ZrP$_2$Se$_7$ [Fddd] | ML-r²SCAN+rVV10 shifted to the HSE06 gap | index of refraction n for 589 nm light: 3.12